Crystal  Symmetry  Theory  Highest phonon frequency [cm-1]
tetragonal Pb3O4  -  ML-r2SCAN  570
Rb3Ag3As2  R-3m, rhombohedral  ML-r2SCAN+rVV10  240